Surrogate-model predictions

ML-estimated HSE run on alpha-quartz silica [P3_221], H in an interstitial position adjacent to a Ga dopant on a Si site (H_i–Ga_Si) (remark: shallow levels aren't counted) finished: transition level below conduction band (+1/0) = 7.55 eV
surrogate HSE run on beta-gallium(III) oxide, P dopant on an O site adjacent to a Ge dopant on a Ga site (PO–GeGa) (remark: shallow levels aren't counted) finished: transition level below conduction band (+4/+2) = 2.8 eV